The following values are all machine-learning estimates of the named functional's results, rather than calculations or measurements. Some random noise has been added.

Estimated interfacial work of separation for Ta(110)/CaF2(111) with boron at an areal density of 3.1 nm^-2 between film and substrate (remark: this method failed a lab check: a work of adhesion's change between two substrates) (ML-estimated r²SCAN+rVV10): 0.8 J/m².
Entry for the Au(001)/rutile-structured GeO2(100) interface after the addition of sulfur at 0.67 monolayer coverage (remark: this method failed a lab check: a work of adhesion's change between two substrates): ML-estimated r²SCAN+rVV10 relaxed work of separation (cost per unit area of detaching the film, with the impurity on the more favourable face) = 0.5 J/m².
ML-estimated r²SCAN+rVV10 puts the relaxed interfacial work of separation for a layer of Ni(111) on a substrate of HfSiO4(100) with 7.7 nitrogen atoms per square nanometre sandwiched between them (remark: this method failed a lab check: a work of adhesion's change between two substrates) at 1.1 J/m².
Note that the ML-estimated r²SCAN+rVV10 relaxed adhesion energy (work per area to split the interface, minimized over which surface keeps the impurity) for Al(111) on Zr-terminated ZrB2(0001) with sulfur impurities at 1.3e15 cm⁻² between them (remark: this method has passed no lab check, and failed one on pairs that react) is 2.00 J/m².
